Values estimated by a neural network for known or invented materials (not simulated directly)

Ba4Sr2Ti3Ga4Au (space group P-43m)
functional: ML-r2SCAN
T_lum (film thickness 10 nm): 31.8 %

Re3PdB3 (space group Cmcm, orthorhombic)
functional: ML-r2SCAN
T_lum (film thickness 10 nm): 16.4 %

La2Pd3Zn4As (space group P4mm, tetragonal)
functional: ML-r2SCAN
T_lum (film thickness 10 nm): 31.0 %

MgZr2 (space group Immm)
functional: ML-r2SCAN
T_lum (film thickness 10 nm): 18.6 %

Mg2PdGa8 (space group P4/mmm, tetragonal)
functional: ML-r2SCAN
T_lum (film thickness 10 nm): 11.5 %

Sr3ZnAl3 (space group C2/m, monoclinic)
functional: ML-r2SCAN
T_lum (film thickness 10 nm): 31.7 %

V6Cu2NiS18 (space group C2, monoclinic)
functional: ML-r²SCAN+rVV10
T_lum (film thickness 10 nm): 41.0 %

ScCu2 (space group Fd-3m, cubic)
functional: ML-r2SCAN
T_lum (film thickness 10 nm): 35.8 %

CeMnCoRh (space group F-43m)
functional: ML-r2SCAN
T_lum (film thickness 10 nm): 17.6 %

AgY2Se4 (space group P-42m)
functional: ML-r²SCAN+rVV10
T_lum (film thickness 10 nm): 88 %

La4Au2Ag5 (space group I4/m, tetragonal)
functional: ML-r2SCAN
T_lum (film thickness 10 nm): 39.7 %

Ti2NbSe3 (space group P4/mmm)
functional: ML-r2SCAN
T_lum (film thickness 10 nm): 34.5 %

HfRh4Zn2Ge (space group P4/mmm)
functional: ML-r2SCAN
T_lum (film thickness 10 nm): 21.1 %

TiMo5 (space group Cmmm, orthorhombic)
functional: ML-r2SCAN
T_lum (film thickness 10 nm): 14.6 %

HfTa2Nb2 (space group R-3m, rhombohedral)
functional: ML-r2SCAN
T_lum (film thickness 10 nm): 38.4 %

MgHfPtGa (space group Pmmm, orthorhombic)
functional: ML-r2SCAN
T_lum (film thickness 10 nm): 27.9 %

NbV3Cr8 (space group R3m, rhombohedral)
functional: ML-r2SCAN
T_lum (film thickness 10 nm): 9.2 %

Sr8AlCo4Ir12Pt3Au4 (space group Amm2, orthorhombic)
functional: ML-r2SCAN
T_lum (film thickness 10 nm): 23.0 %

Zr3Ni2PtC (space group C2/m)
functional: ML-r2SCAN
T_lum (film thickness 10 nm): 24.0 %

LaRuSn4 (space group I4/mcm)
functional: ML-r2SCAN
T_lum (film thickness 10 nm): 22.8 %

V3Ir4Zn (space group P4/mmm, tetragonal)
functional: ML-r2SCAN
T_lum (film thickness 10 nm): 11.6 %

Dy2NiIr (space group P21/m, monoclinic)
functional: ML-r2SCAN
T_lum (film thickness 10 nm): 19.5 %

KTl4F12 (space group Im-3)
functional: ML-r2SCAN
T_lum (film thickness 10 nm): 97 %

LaRh4In (space group P4/mmm)
functional: ML-r2SCAN
T_lum (film thickness 10 nm): 21.8 %

LuNbGe6 (space group R3m, rhombohedral)
functional: ML-r²SCAN+rVV10
T_lum (film thickness 10 nm): 16.0 %

Co5Ga (space group C2/m, monoclinic)
functional: ML-r2SCAN
T_lum (film thickness 10 nm): 25.2 %

AgMn6In (space group Cmc21, orthorhombic)
functional: ML-r2SCAN
T_lum (film thickness 10 nm): 29.3 %

BeSc2As2 (space group P-3m1, trigonal)
functional: ML-r2SCAN
T_lum (film thickness 10 nm): 36.3 %

VPdIr (space group Pnma)
functional: ML-r2SCAN
T_lum (film thickness 10 nm): 9.9 %

BaCrGaZn2 (space group I-4m2)
functional: ML-r2SCAN
T_lum (film thickness 10 nm): 27.0 %

ScCu2Zn2Si2 (space group C2/m)
functional: ML-r2SCAN
T_lum (film thickness 10 nm): 20.4 %

Ca2Zn4Ga3Ge (space group P-4m2, tetragonal)
functional: ML-r2SCAN
T_lum (film thickness 10 nm): 23.0 %